Estimated by a model fitted to DFT

monoclinic hafnium oxide, Ag–Te complex (Ag$_\text{Hf}$–Te$_\text{O}$) / ML-estimated DFT-HSE06 / E$_{bind}$ (energy released on pairing) for Ag$_\text{Hf}$[-] + Te$_\text{O}$[2+] ⇌ (Ag$_\text{Hf}$–Te$_\text{O}$)[+] 3.91 eV
alpha-alumina, complex formed by C on the Al site and interstitial vanadium / ML-DFT-HSE06 / E$_{bind}$ (energy released on pairing) for C$_\text{Al}$[+] + vanadium$_\text{i}$[+] ⇌ (C$_\text{Al}$–vanadium$_\text{i}$)[2+] 2.26 eV